# Output of a DFT surrogate (not calculations)

Within ML-r2SCAN and r2SCAN+rVV10, Mg6SbAs3 in P21/m is found to have a refr. index of 2.99.
Within ML-r²SCAN, TbAg4Au in F-43m (remark: 4f levels left out) is found to have an estimated E_g (with SOC) of 0.00 eV.
Within ML-r2SCAN+U, BaCoO2Cl in Cmcm is found to have a CB1–CB2 separation within the CBM spin channel of 0.10 eV.
Within ML-r²SCAN, Ta6PdCu in Cmcm is found to have a mass density of 15.5 g/cm3.
BaMg2Ga3 in Immm was studied in ML-r²SCAN, where its σ_abs/V for a small spherical nanoparticle in water at λ = 400–700 nm equals 13.1 μm²/μm³.
Within ML-r²SCAN, Li2HgSnSe4 in Pc is found to have a magnetization M of 0.000 μ_B/atom.
CuGa2AsSe2 in I-4m2 was studied in ML-r2SCAN+SOC, where its conduction-band spin splitting Δ_c equals 0.1 meV.
Si3C2S2 in P42/nmc was studied in ML-r2SCAN+rVV10, where its elastic modulus c11 equals 305 GPa.
Within ML-r2SCAN and r2SCAN+rVV10, Sr2ZnP2 in Ibam is found to have a R (below E_g) of 0.226.
P42/mnm CoGa3(111) on P-3m1 CaMg2P2(0001) was studied in ML-r2SCAN+rVV10, where its shortest nearest-neighbour distance across the interface equals 2.40 Å.
Ca2Rh3IrGe4 in P-4m2 was studied in ML-r²SCAN, where its estimated E_g (with SOC) equals 0.00 eV.
Sr2YSbO6 in P-1 (at T = 300 K) was studied in ML-r²SCAN, where its frequency below which phonons contribute 90% of κ_L equals 226 cm⁻¹.
Within ML-r²SCAN, BaZnAlGe2 in I-4m2 is found to have an elastic modulus c33 of 83 GPa.
Within ML-r2SCAN+rVV10 and r2SCAN, Ba3Ca3Bi2N2 in P63/mmc is found to have a mean energy of the longitudinal polar phonons of 27.6 meV.
Within ML-r²SCAN, La6AgSn in I4/mmm is found to have an imaginary dielectric function ε_2 (interband only) at 0.5 eV of 84.
YLiSe2 in P-421m was studied in ML-r2SCAN+rVV10 and r2SCAN, where its elastic modulus c11 equals 90 GPa.
Within ML-r²SCAN, Cu3Ir4Zn4 in Immm is found to have an imaginary dielectric function ε_2 (interband only) at 3 eV of 12.9.
MgMn3Zn2Si4Te12 in P-42m was studied in ML-r2SCAN+rVV10, where its T_D derived from the average phonon frequency equals 292 K.
Within ML-r²SCAN, Y3PtIn5 in P-62m is found to have a cohesion energy calculated with SO coupling of 3.98 eV atom⁻¹.
Within ML-PBEsol, ZnCrN2 in I41/amd is found to have an absolute value of the spin polarization at E_F of 16.5 %.
Within ML-r²SCAN, Ti2PtRh in P4/mmm is found to have a highest plasma frequency ω_p in any direction of 5.28 eV.
Within ML-r2SCAN+U, Mn2OBr2 in I4/mmm is found to have a largest site-resolved magnetic moment of 4.2 Bohr magnetons.
A vacancy on the Cd sublattice in MgBeCd2S4 in I-42m (at the chemical potential limit most favorable to the defect) was studied in ML-r2SCAN+rVV10 with HSE06 band edges (remark: further charges may be stable), where its E_f(q = +2, E_F = E_VBM) equals 1.04 eV.
Within ML-r²SCAN, Ba2Au3Al in Fmmm is found to have a spectral reflectance R(λ) at 650 nm of 59.2 %.